| Formula | Space group | Theory | Highest polar LO phonon frequency [cm-1] |
|---|---|---|---|
| Au2SiSe3 | Cc | ML-r2SCAN | 464 |